Rough figures, taken from calculations and perturbed at random

alpha-Al2O3 [R-3c], Cl at a site normally held by O paired with substitutional Cl on the O site at nearest-neighbour distance by approximate HSE06 (remark: the host may rearrange around Cl_O(-1)) -> binding energy (positive if they attract) (Cl_O(-1) + Cl_O(+1) → Cl_O–Cl_O(0)) 1.62 eV